Values estimated by a neural network for real and hypothetical materials (not calculations).

ML-r2SCAN run on Y6ScZn2 [C2/m, No. 12] finished: bare plasma frequency ωpl = 1.94 eV
ML-r2SCAN run on KCu3AuTe2 [P4/nmm, No. 129] finished: bare plasma frequency ωpl = 3.24 eV
ML-r2SCAN run on NbCuAl2 [I-42m, No. 121] finished: bare plasma frequency ωpl = 3.15 eV
ML-r2SCAN run on CaCe7Y12Zn16 [P1] finished: bare plasma frequency ωpl = 1.67 eV
ML-r2SCAN run on LaHfFe10 [Pmmm, No. 47] finished: bare plasma frequency ωpl = 3.64 eV
ML-r2SCAN run on MnCuSnAu2 [Cmcm, No. 63] finished: bare plasma frequency ωpl = 4.97 eV
ML-r2SCAN run on GaNi2Sn15Ru3 [I4_1/a, No. 88] finished: bare plasma frequency ωpl = 2.46 eV
ML-r2SCAN run on YCuZn4 [P6/mmm] finished: bare plasma frequency ωpl = 5.81 eV
ML-r2SCAN run on YVSn3Te4Ir [Pmn2_1, No. 31] finished: bare plasma frequency ωpl = 1.64 eV
ML-r2SCAN run on Nb4AuC2 [Cmcm] finished: bare plasma frequency ωpl = 3.11 eV
ML-r2SCAN run on V2Pd9Pt [P4/mmm] finished: bare plasma frequency ωpl = 3.33 eV
ML-r2SCAN run on Ba2Cu4SnSb3 [P-4m2, No. 115] finished: bare plasma frequency ωpl = 3.70 eV
ML-r2SCAN run on Mn5Se6 [C2/m, No. 12] finished: bare plasma frequency ωpl = 2.43 eV
ML-r2SCAN run on ordered Ti0.5Zr0.5Al2 [F-43m, No. 216] finished: bare plasma frequency ωpl = 1.54 eV
ML-r2SCAN run on MgV2Ru3 [P4/mmm] finished: bare plasma frequency ωpl = 2.99 eV
ML-r2SCAN+rVV10 run on Eu2MoO4 [I4/mmm, No. 139] finished: bare plasma frequency ωpl = 1.75 eV
ML-r2SCAN run on BeP [F-43m, No. 216] finished: bare plasma frequency ωpl = 6.43 eV
ML-r2SCAN run on La2Ni3PdSi4 [P-4m2, No. 115] finished: bare plasma frequency ωpl = 4.36 eV
ML-r2SCAN+rVV10 run on MgNi5As4 [P2_1/m, No. 11] finished: bare plasma frequency ωpl = 3.64 eV
ML-r2SCAN run on Pm8Mg7Zr8Sc [P31m, No. 157] finished: bare plasma frequency ωpl = 1.81 eV
ML-r2SCAN run on Mn2Cd2BiAs2 [P3m1, No. 156] finished: bare plasma frequency ωpl = 2.97 eV
ML-r2SCAN run on Sc10TiPt6Au2 [P4/m, No. 83] finished: bare plasma frequency ωpl = 3.25 eV
ML-r2SCAN run on La6Ni3Au2 [C2/m, No. 12] finished: bare plasma frequency ωpl = 2.45 eV
ML-r2SCAN run on Ru2ZnSi [Cmcm, No. 63] finished: bare plasma frequency ωpl = 4.81 eV